Values estimated by a neural network for known or invented materials:

We ran ML-r²SCAN with HSE06 band edges on the Ti vacancy in MgMnTiO$_{4}$ (Imma, no. 74) (remark: further charges may be stable) and found that its acceptor ionization energy (0/1-) is 0.55 eV.